Estimated by a model fitted to DFT

ML-predicted r²SCAN run on wurtzite AlN, Ag diffusing interstitially, q = 0 finished: migration barrier = 0.63 eV
surrogate r²SCAN run on CdTe in F-43m, Mn migration by the interstitial mechanism, zinc-blende, charge +1 finished: migration barrier = 0.45 eV
ML-HSE06 run on tetragonal ZrO2, vanadium diffusing interstitially, q = +3 finished: migration barrier = 2.09 eV
ML-predicted HSE06 run on rhombohedral LaAlO3, Si substituting for Al adjacent to Be substituting for La finished: Eb (positive means attraction) for Fermi energy at mid-gap = 0.32 eV
ML-estimated HSE06 run on alpha-SnO in P4/nmm, La substituting for Sn adjacent to Cd substituting for Sn finished: Eb (positive means attraction) for Cd_{Sn}[0] + La_{Sn}[−] → (Cd_{Sn}–La_{Sn})[−] = 0.5 eV
surrogate HSE06 run on zinc-blende GaP, vacancy-assisted diffusion of substitutional As on P sites, q = +1 finished: migration barrier = 2.77 eV
surrogate HSE06 run on 4H-SiC, Sc substituting for C adjacent to B substituting for Si finished: Eb (positive means attraction) for Fermi energy at the conduction band edge = 0.5 eV
ML-estimated HSE06 run on alpha-quartz SiO2 in P3221, As on O's site next to interstitial C finished: Eb (positive means attraction) for As_{O}[−] + C_{i}[2−] → (As_{O}–C_{i})[3−] = -0.23 eV
ML-estimated HSE06 run on tetragonal SrTiO3 in I4/mcm, C on O's site next to W on Sr's site (remark: shallow levels aren't counted) finished: (7+/8+) transition level above the valence band = 1.71 eV
ML-estimated r²SCAN run on rutile SnO2, Fe diffusing interstitially, q = +2 finished: migration barrier = 0.6 eV
ML-HSE06 run on sinoite (Si2N2O), interstitial vanadium atom adjacent to P substituting for Si finished: Eb (positive means attraction) for neutral pair from neutral constituents = 3.34 eV
estimated r²SCAN run on β-Ga2O3, vacancy-assisted diffusion of substitutional Nb on Ga sites, q = -1 finished: migration barrier = 2.65 eV